Machine-learning estimates for known or invented materials:

Task: estimate the ML-r²SCAN+rVV10 result for NiFSb₂ [I4/mmm].
Answer: ΔEf -0.65 eV atom⁻¹